These calculated values have been blurred a little, so none is exact

crystal, space group, case, functional, remark, result
4H-SiC, -, N-N pair (NC–NC), approximate HSE06, -, "binding energy ((N(C)–N(C))^{×} from N(C)^{•} + N(C)^{•} + 2 e⁻, positive = bound) 0.03 eV"
wurtzite GaN, P63mc, Ca on Ga's site next to In on Ga's site, approximate HSE06, -, "binding energy (neutral defects, positive = bound) -0.4 eV"
theta-Al2O3, C2/m, F on O's site next to Hf on Al's site, approximate HSE06, -, "binding energy ((F(O)–Hf(Al))′′ from F(O)′ + Hf(Al)′, positive = bound) 1.61 eV"
hexagonal La2O3, -, Ge-H pair (Ge(La)–H(i)), approximate HSE06, the host may rearrange around Ge_La–H_i(-2), "binding energy ((Ge(La)–H(i))′′ from Ge(La)′ + H(i)′, positive = bound) -0.06 eV"
cubic diamond (C), -, P-Si pair (PC–SiC), approximate HSE06, -, "binding energy ((P(C)–Si(C))′ from P(C)^{×} + Si(C)^{×} + e⁻, positive = bound) -0.47 eV"
Si-I, -, Te-C pair (Te(Si)–C(i)), approximate HSE06, the host may rearrange around Te_Si–C_i(0), "binding energy ((Te(Si)–C(i))^{×} from Te(Si)^{×} + C(i)^{×}, positive = bound) 1.96 eV"
monoclinic HfZrO4, Pc, "La-W pair (LaZr–WHf), chemically ordered alloy", approximate HSE06, -, "binding energy (neutral defects, positive = bound) 3.44 eV"
α-quartz GeO2, P3121, F-Y pair (FO–YGe), approximate HSE06, the host may rearrange around F_O–Y_Ge(+2); Y_Ge can rearrange into a lower defect; the host may rearrange around Y_Ge(+1), "binding energy ((F(O)–Y(Ge))^{••} from F(O)^{•} + Y(Ge)^{•}, positive = bound) 0.89 eV"
bixbyite In2O3, Ia-3, F on O's site next to Ga on In's site, approximate HSE06, -, "binding energy ((F(O)–Ga(In))^{•} from F(O)^{•} + Ga(In)^{×}, positive = bound) 0.23 eV"
monoclinic InGaZnO4, P2/m, "Li-F pair (Li(Zn)–F(i)), chemically ordered alloy", approximate HSE06, Li_Zn–F_i(+2) can rearrange into a lower defect; Li_Zn–F_i can rearrange into a lower defect; F_i(+1) can rearrange into a lower defect; F_i can rearrange into a lower defect, "binding energy ((Li(Zn)–F(i))^{••} from Li(Zn)^{•} + F(i)^{•}, positive = bound) 0.58 eV"
wurtzite ZnO, -, Sn-Sn pair (SnZn–SnZn), approximate HSE06, Sn_Zn–Sn_Zn(+4) may not be converged, "binding energy ((Sn(Zn)–Sn(Zn))^{••••} from Sn(Zn)^{••} + Sn(Zn)^{••}, positive = bound) -1.28 eV"
orthorhombic HfO2, Pca21, Mg-vacancy pair (MgHf–VO), approximate HSE06, the host may rearrange around Mg_Hf–v_O(+2); the host may rearrange around Mg_Hf(+1), "binding energy (Fermi level at the host's own trapped hole's level, positive = bound) 1.03 eV"
orthorhombic Si2N2O, Cmc21, B-B pair (BSi–BSi), approximate HSE06, the host may rearrange around B_Si–B_Si(0), "binding energy (neutral defects, positive = bound) 2.17 eV"
hafnon (HfSiO4), -, La-N pair (LaHf–NO), approximate HSE06, La_Hf–N_O(+4) may not be converged; the host may rearrange around La_Hf–N_O(+4); N_O(+5) may not be converged; the host may rearrange around N_O(+5), "binding energy ((La(Hf)–N(O))^{••••} from La(Hf)′ + N(O)^{•••••}, positive = bound) 1.69 eV"
wurtzite AlN, P63mc, Ge on Al's site next to Mg on Al's site, approximate HSE06, -, "binding energy ((Ge(Al)–Mg(Al))^{×} from Ge(Al)^{•} + Mg(Al)′, positive = bound) 0.84 eV"
beta-Ga2O3, C2/m, Zn on Ga's site next to interstitial Ga, approximate HSE06, -, "binding energy (Fermi level at the host's own trapped hole's level, positive = bound) 1.34 eV"